# Values estimated by a neural network for possibly hypothetical materials (not first-principles results)

With ML-r2SCAN with HSE06's shift, we obtain for amorphous Te35As33Se32 (remark: a learned potential made the glass; this method failed a lab check) a predicted E_Tauc of 0.9 eV. With ML-r2SCAN with HSE06's shift, we obtain for amorphous Si0.4Y0.32Ga0.28O1.24N0.31 (remark: a learned potential made the glass; this method failed a lab check) a predicted E_Tauc of 4.6 eV. With ML-r2SCAN with HSE06's shift, we obtain for amorphous Sn52Te48 (remark: a learned potential made the glass; this method failed a lab check) a predicted E_Tauc of 0.4 eV. Calculations on amorphous Ta2O5–Al2O3–TiO2 (31.7 mol% Ta2O5, 27 mol% Al2O3, 41.3 mol% TiO2) with ML-r2SCAN with HSE06's shift (remark: a learned potential made the glass; this method failed a lab check) yield a predicted E_Tauc of 4.4 eV. Calculations on amorphous ZrO2–Ta2O5–BaO (72.6 mol% ZrO2, 19 mol% Ta2O5, 8.3 mol% BaO) with ML-r2SCAN with HSE06's shift (remark: a learned potential made the glass; this method failed a lab check) yield a predicted E_Tauc of 4.9 eV. Calculations on amorphous C45Si41Sr14 oxynitride with 6% N with ML-r2SCAN with HSE06's shift (remark: a learned potential made the glass; this method failed a lab check) yield a predicted E_Tauc of 5.7 eV. Calculations on amorphous Sn79Al16Ga4Zr1 oxide with ML-r2SCAN with HSE06's shift (remark: a learned potential made the glass; this method failed a lab check) yield a predicted E_Tauc of 2.5 eV. With ML-r2SCAN with HSE06's shift, we obtain for amorphous Zr59S26Sb8Se7 (remark: a learned potential made the glass; this method failed a lab check) a predicted E_Tauc of 2.7 eV. Calculations on amorphous Se39Si27As20W14 with ML-r2SCAN with HSE06's shift (remark: a learned potential made the glass; this method failed a lab check) yield a predicted E_Tauc of 1.7 eV. Calculations on amorphous Si0.9Ba0.1O0.33N1.05 with ML-r2SCAN with HSE06's shift (remark: a learned potential made the glass; this method failed a lab check) yield a predicted E_Tauc of 4.6 eV. With ML-r2SCAN with HSE06's shift, we obtain for amorphous GeO2–SnO2–SrO–Al2O3 (43.5 mol% GeO2, 41.5 mol% SnO2, 11.4 mol% SrO, 3.6 mol% Al2O3) (remark: a learned potential made the glass; this method failed a lab check) a predicted E_Tauc of 3.2 eV. With ML-r2SCAN with HSE06's shift, we obtain for amorphous Zr0.61Mg0.39O1.27N0.22 (remark: a learned potential made the glass; this method failed a lab check) a predicted E_Tauc of 4.0 eV. Calculations on amorphous Al63Si30Lu7 oxide with ML-r2SCAN with HSE06's shift (remark: a learned potential made the glass; this method failed a lab check) yield a predicted E_Tauc of 6.0 eV. Calculations on amorphous Si0.63B0.37O1.66N0.11 with ML-r2SCAN with HSE06's shift (remark: a learned potential made the glass; this method failed a lab check) yield a predicted E_Tauc of 6.9 eV. With ML-r2SCAN with HSE06's shift, we obtain for amorphous Se79Sb14S7 (remark: a learned potential made the glass; this method failed a lab check) a predicted E_Tauc of 1.3 eV. Calculations on amorphous Si48Al26Zr26 oxynitride with 55% N with ML-r2SCAN with HSE06's shift (remark: a learned potential made the glass; this method failed a lab check) yield a predicted E_Tauc of 3.7 eV.